Surrogate-model predictions

Crystal  Symmetry  System  Method  Result
low quartz (SiO2)  -  germanium-arsenic pair (Ge_Si–As_O)  ML-predicted DFT-HSE06  binding energy (As_O^{-1} + Ge_Si^{0} -> (As_O-Ge_Si)^{-1}, isolated defects minus complex) 0.92 eV
cubic diamond (C)  -  fluorine-magnesium pair (F_i–Mg_C)  estimated DFT-HSE06  binding energy (Mg_C^{+1} + F_i^{-1} -> (Mg_C-F_i)^{0}, isolated defects minus complex) 3.26 eV
diamond cubic Si  Fd-3m  manganese-phosphorus pair (Mn_i–P_Si)  ML-DFT-HSE06  binding energy (P_Si^{+1} + Mn_i^{+1} -> (P_Si-Mn_i)^{+2}, isolated defects minus complex) -0.32 eV
bixbyite In2O3  -  nickel-niobium pair (Ni_i–Nb_In)  estimated DFT-HSE06  binding energy (neutral defects, isolated defects minus complex) 0.13 eV
wurtzite BeO  P63mc  yttrium-scandium pair (Y_Be–Sc_Be)  surrogate DFT-HSE06  binding energy (neutral defects, isolated defects minus complex) 2.55 eV
hexagonal GaN  -  lithium-carbon pair (Li_i–C_Ga)  surrogate DFT-HSE06  binding energy (C_Ga^{+1} + Li_i^{+1} -> (C_Ga-Li_i)^{+2}, isolated defects minus complex) 0.32 eV
zinc-blende GaP  -  lanthanum-hafnium pair (La_Ga–Hf_Ga)  ML-predicted DFT-HSE06  binding energy (Hf_Ga^{+1} + La_Ga^{0} -> (Hf_Ga-La_Ga)^{+1}, isolated defects minus complex) 0.06 eV
diamond-cubic Ge  -  beryllium-platinum pair (Be_i–Pt_Ge)  surrogate DFT-HSE06  binding energy (Fermi energy at the conduction band edge, isolated defects minus complex) 1.17 eV